| formula | functional | remark | estimated Tauc optical gap [eV] |
|---|---|---|---|
| amorphous 71Al$_2$O$_3$-15P$_2$O$_5$-14Ga$_2$O$_3$ (mol%) | ML-r²SCAN with HSE06's shift | a learned potential made the glass; this method failed a lab check | 5.28 |
| amorphous Hf52Al28Mg20 oxide | ML-r²SCAN with HSE06's shift | a learned potential made the glass; this method failed a lab check | 5.68 |
| amorphous Cu81Si19 oxide | ML-r²SCAN with HSE06's shift | a learned potential made the glass; this method failed a lab check | 3.46 |
| amorphous In$_{10}$Se$_{63}$Te$_{27}$ | ML-r²SCAN with HSE06's shift | a learned potential made the glass; this method failed a lab check | 0.88 |
| amorphous 54SnO$_2$-28HfO$_2$-18CaO (mol%) | ML-r²SCAN with HSE06's shift | a learned potential made the glass; this method failed a lab check | 3.47 |
| amorphous 77HfO$_2$-17SiO$_2$-6ZrO$_2$ (mol%) | ML-r²SCAN with HSE06's shift | a learned potential made the glass; this method failed a lab check | 5.56 |
| amorphous 68.1SiO$_2$-25.5TiO$_2$-6.4P$_2$O$_5$ (mol%) | ML-r²SCAN with HSE06's shift | a learned potential made the glass; this method failed a lab check | 4.76 |
| amorphous 63TeO$_2$-37PbO (mol%) | ML-r²SCAN with HSE06's shift | a learned potential made the glass; this method failed a lab check | 3.52 |
| amorphous 74SiO$_2$-26GeO$_2$ (mol%) | ML-r²SCAN with HSE06's shift | a learned potential made the glass; this method failed a lab check | 6.03 |
| amorphous 58Y$_2$O$_3$-21Al$_2$O$_3$-21La$_2$O$_3$ (mol%) | ML-r²SCAN with HSE06's shift | a learned potential made the glass; this method failed a lab check | 5.40 |
| amorphous Ge$_{0.41}$Hf$_{0.37}$Ca$_{0.22}$O$_{1.004}$N$_{0.517}$ | ML-r²SCAN with HSE06's shift | a learned potential made the glass; this method failed a lab check | 3.76 |
| amorphous Si51Fe49 oxide | ML-r²SCAN with HSE06's shift | a learned potential made the glass; this method failed a lab check | 4.46 |